Machine-learning estimates, not calculations

P6_3/mmc Cr2AlC(0001) on R3m Sb2TeSe2(0001) | surrogate r2SCAN+rVV10 (remark: this method failed a lab check: work of separation) | work of separation: 1.85 J/m²
R-3m Sb(01-15) on P-6m2 TaN(10-10) | surrogate r2SCAN+rVV10 | work of separation: 0.5 J/m²
RuAl(110) deposited on Y-terminated YB2(0001) (aluminium diboride type) | surrogate r2SCAN+rVV10 (remark: this method has passed no lab check, and failed one on pairs that react) | work of separation: 3.43 J/m²
P4/mmm TiAl(001) on I4/mmm Rb2HgO2(001) | surrogate r2SCAN+rVV10 (remark: this method failed a lab check: work of separation) | work of separation: 0.29 J/m²
Pnma Co2Si(001) on P4_2/mnm ZnF2(100) | surrogate r2SCAN+rVV10 (remark: this method failed a lab check: work of separation) | work of separation: 0.83 J/m²
I4/mmm NbPd3(101) on Cmcm TaB(010) | surrogate r2SCAN+rVV10 | work of separation: 5.43 J/m²
P4_2/mnm Ti2N(110) on Pm-3m LaSn3(111) | surrogate r2SCAN+rVV10 | work of separation: 2.9 J/m²
P4/mmm PdHg(111) on P4/mmm FePt(101) | surrogate r2SCAN+rVV10 | work of separation: 2.61 J/m²
I41md NbP(103) on Pm-3m PrHg(110) | surrogate r2SCAN+rVV10 | work of separation: 2.14 J/m²
P-4m2 Si3Ge(112) [diamond structure (110)] on R-3c LaAlO3(11-20) | surrogate r2SCAN+rVV10 | work of separation: 1.85 J/m²
P63/mmc Ru(0001) on R-3m RbNdS2(10-14) | surrogate r2SCAN+rVV10 (remark: this method failed a lab check: work of separation) | work of separation: 1.35 J/m²
P4_12_12 SiO2(100) on Fd-3m Gd2Ti2O7(110) | surrogate r2SCAN+rVV10 | work of separation: 2.04 J/m²
Fm-3m Th(111) on Fm-3m Ca(111) | surrogate r2SCAN+rVV10 | work of separation: 1.36 J/m²
P4_12_12 TeO2(100) on Pna2_1 BeSiN2(010) | surrogate r2SCAN+rVV10 | work of separation: 1.38 J/m²
Fd-3m MgCu2(111) on R-3m Bi2Te3(0001) | surrogate r2SCAN+rVV10 (remark: this method failed a lab check: work of separation) | work of separation: 1.07 J/m²
I4/mcm Pt3Ge(112) on P2_1/m TiS3(10-1) | surrogate r2SCAN+rVV10 (remark: this method failed a lab check: work of separation) | work of separation: 1.28 J/m²